At the ML-r2SCAN meta-GGA level, Y4CuZn3 (space group P4/mmm) shows a plasma frequency of 3.86 eV. At the ML-r2SCAN meta-GGA level, SrNiPtSn2 (space group P-3m1) shows a plasma frequency of 4.78 eV. According to ML-r2SCAN meta-GGA, CaPtGa2Al (space group Imm2, #44) has a plasma frequency of 5.70 eV. According to ML-r2SCAN meta-GGA, Sc9Ga2Cu4Ni2 (space group R3, #146) has a plasma frequency of 2.11 eV. According to ML-r²SCAN+D4, from the Fermi surface, PrRhI (space group P4/nmm) has a mean plasma frequency of 2.80 eV. According to ML-r2SCAN meta-GGA, Ag4Zn3Ga2 (space group P-1) has a plasma frequency of 7.02 eV. At the ML-r2SCAN meta-GGA level, La2Mg6Ti3Ga3Cu6 (space group F-43m) shows a plasma frequency of 1.77 eV. According to ML-r2SCAN meta-GGA, K4BaNb5O15 (space group P4/mmm, #123) has a plasma frequency of 2.55 eV.